Surrogate-model predictions

| formula | method | remark | work of separation [J/m²] |
|---|---|---|---|
| rhombohedral antimony(0001)/tetragonal titanium trialuminide (112) | ML-estimated r2SCAN+rVV10 | - | 1.09 |
| tetragonal dititanium nitride (111)/orthorhombic YGe(010) | ML-estimated r2SCAN+rVV10 | - | 2.95 |
| fluorite calcium fluoride (110)/cubic strontium manganite (110) | ML-estimated r2SCAN+rVV10 | - | 0.98 |
| C15 YNi2(111)/tetragonal trinickel phosphide (110) | ML-estimated r2SCAN+rVV10 | - | 3.15 |
| rock-salt neodymium antimonide (100)/monoclinic HZO(001) [ferroelectric hafnia (100)] | ML-estimated r2SCAN+rVV10 | this method failed a lab check: work of separation | 1.05 |
| orthorhombic LaRh(010)/fcc nickel(111) | ML-estimated r2SCAN+rVV10 | - | 2.92 |
| Pnma PtSi(011) on I-42m Ag2ZnSnS4(103) | ML-estimated r2SCAN+rVV10 | this method failed a lab check: work of separation | 1.4 |
| bcc molybdenum(111)/orthorhombic Nb2B3(111) | ML-estimated r2SCAN+rVV10 | - | 4.01 |
| F-43m ZnSe(110) on P63/mmc K3Bi(10-10) | ML-estimated r2SCAN+rVV10 | - | 0.55 |
| cubic SrMg(100)/α-GaGeTe(0001) | ML-estimated r2SCAN+rVV10 | this method failed a lab check: work of separation | 1.14 |
| Rh(111) on Ga-ended Ti2GaC(0001) (211 MAX structure) | ML-estimated r2SCAN+rVV10 | this method has passed no lab check, and failed one on pairs that react | 4.48 |
| tetragonal bismuth oxybromide (001)/tetragonal strontium hydride bromide (001) | ML-estimated r2SCAN+rVV10 | - | 0.22 |
| P4/mmm CuAu(110) on Fd-3m Si(100) | ML-estimated r2SCAN+rVV10 | this method failed a lab check: work of separation | 2.39 |
| fcc gold(110)/rhombohedral RbDyO2(10-14) | ML-estimated r2SCAN+rVV10 | this method failed a lab check: work of separation | 0.9 |
| I4/mcm Nb5Ge3(110) on Fm-3m InTe(110) | ML-estimated r2SCAN+rVV10 | - | 2.29 |
| cubic LaZn(110)/cubic strontium sulfide (100) | ML-estimated r2SCAN+rVV10 | this method failed a lab check: work of separation | 0.83 |
| fcc rhodium(110)/trigonal lanthanum oxide (0001) | ML-estimated r2SCAN+rVV10 | this method failed a lab check: work of separation | 1.51 |
| Pm-3m Cu3Au(100) on Pm-3m UO3(100) | ML-estimated r2SCAN+rVV10 | this method failed a lab check: work of separation | 1.45 |
| cubic trivanadium silicide (110)/cubic copper(I) iodide (110) | ML-estimated r2SCAN+rVV10 | this method failed a lab check: work of separation | 2.18 |
| orthorhombic SrCaGe(001)/orthorhombic iron diphosphide (001) | ML-estimated r2SCAN+rVV10 | - | 1.91 |
| cubic Nb3Pt(110)/cubic potassium selenide (110) | ML-estimated r2SCAN+rVV10 | this method failed a lab check: work of separation | 1.26 |
| spinel magnesium scandium sulfide (110)/tetragonal Si3Ge(112) [diamond structure (110)] | ML-estimated r2SCAN+rVV10 | - | 1.27 |
| titanium dioxide (100) [P4_2/mnm]/tetragonal AgYTe2(100) | ML-estimated r2SCAN+rVV10 | - | 0.71 |
| B2 ErMg(100)/orthorhombic yttrium monosilicide (111) | ML-estimated r2SCAN+rVV10 | - | 2.13 |
| bcc chromium(100)/AlB2-type yttrium disilicide (11-20) | ML-estimated r2SCAN+rVV10 | - | 2.39 |
| rutile iridium oxide (110)/tetragonal scandium vanadate (110) | ML-estimated r2SCAN+rVV10 | this method failed a lab check: work of separation | 1.63 |
| bcc vanadium(100)/hexagonal tantalum diboride (10-11) | ML-estimated r2SCAN+rVV10 | - | 4.37 |
| tetragonal Ti3Ge(110)/orthorhombic Pd3S(001) | ML-estimated r2SCAN+rVV10 | - | 3.55 |
| hexagonal zirconium(10-11)/rhombohedral Ba3As2O8(01-12) | ML-estimated r2SCAN+rVV10 | this method failed a lab check: work of separation | 1.49 |
| orthorhombic YGe(001)/orthorhombic Y3Ge4(001) | ML-estimated r2SCAN+rVV10 | - | 2.49 |
| cubic LaPd3(100)/cubic HfW2(110) | ML-estimated r2SCAN+rVV10 | - | 4.69 |
| tetragonal Ta4N5(100)/β′-TaRu(110) | ML-estimated r2SCAN+rVV10 | - | 3.93 |